ML-DFT-r2SCAN predicts that amorphous HfSiO₄ with a crystalline Ir overlayer (remark: a learned potential made the glass; this method failed a lab check) has an effective workfunction Φ_eff of 5.41 eV. ML-DFT-r2SCAN predicts that amorphous HfO₂ with a crystalline NbC overlayer (remark: a learned potential made the glass; this method failed a lab check) has an effective workfunction Φ_eff of 4.10 eV. ML-DFT-r2SCAN gives amorphous HfO₂ with a crystalline Ti₃Cd overlayer (remark: a learned potential made the glass; this method failed a lab check) an effective workfunction Φ_eff of 3.64 eV. ML-DFT-r2SCAN gives GaTi on amorphous HfO2 with 2 O/nm² between them (remark: a learned potential made the glass; this method failed a lab check) an effective workfunction Φ_eff of 3.95 eV. ML-DFT-r2SCAN gives amorphous ZrO₂ with an AlLa overlayer (remark: a learned potential made the glass; this method failed a lab check) an effective workfunction Φ_eff of 3.57 eV. ML-DFT-r2SCAN predicts that Mg3Be on amorphous HfO2 (remark: a learned potential made the glass; this method failed a lab check) has an effective workfunction Φ_eff of 3.31 eV. ML-DFT-r2SCAN predicts that amorphous SiO₂ with a Re₃Pb overlayer (remark: a learned potential made the glass; this method failed a lab check) has an effective workfunction Φ_eff of 4.23 eV. ML-DFT-r2SCAN predicts that amorphous Al₂O₃ with a Pd₃Lu overlayer (remark: a learned potential made the glass; this method failed a lab check) has an effective workfunction Φ_eff of 4.44 eV.